{"compound": "K2Hg3F8", "space_group": "C2/m", "method": "ML-r²SCAN", "CBM effective mass [m0]": 0.65}
{"compound": "Ta2Pd3Se8", "space_group": "Pbam", "system": "V(Se) defect", "method": "ML-DD-RSH-CAM", "remark": "further charges may be stable", "ε(+1/0) − Ev [eV]": 0.29}
{"compound": "Pr2Si2O7", "space_group": "C2/m", "system": "(001) surface, from the bulk band edges", "method": "ML-HSE06", "remark": "4f levels left out", "ionization energy [eV]": 7.48}
{"compound": "Ta2Nb4Sn3O18", "space_group": "C2/c", "method": "ML-r2SCAN+rVV10", "effective mass of holes [m0]": 2.38}
{"compound": "Li6Gd2Cd6Ge3S18", "space_group": "Cc", "method": "ML-HSE06 with spin-orbit coupling", "estimated band-gap energy [eV]": 3.19}
{"compound": "(010) potassium dihydrogen arsenate surface", "space_group": "Fdd2", "system": "from the bulk band edges", "method": "ML-HSE06", "ionization energy [eV]": 8.17}
{"compound": "Yb3AlC", "space_group": "C2", "method": "ML-r²SCAN", "unscreened plasma frequency [eV]": 1.63}
{"compound": "amorphous copper-yttrium (76 at.% Cu and 24 at.% Y)", "method": "ML-r²SCAN", "remark": "a learned potential made the glass", "energy of formation [eV atom⁻¹]": -0.13}
{"compound": "(0001) BiNb2S4 surface", "space_group": "R-3m", "method": "ML-r2SCAN+rVV10", "E_surf [J/m^2]": 0.21}
{"compound": "Zr2SiIrO8", "space_group": "R3m", "method": "ML-r2SCAN+rVV10", "bulk modulus K [GPa]": 231}
{"compound": "La2AlSbO7", "space_group": "Imma", "system": "at 300 K", "method": "ML-r²SCAN", "monoisotopic lattice thermal conductivity [W/(m·K)]": 3.8}
{"compound": "(001) Ca2Mg2Sc16Pd9Pt9 surface", "space_group": "Immm", "method": "ML-r²SCAN", "E_ads of COOH (r2SCAN) [eV]": -1.85}